Estimated by a model fitted to DFT

## 4H-SiC, vanadium interstitial migration, neutral
ML-r2SCAN results
migration barrier: 2.68 eV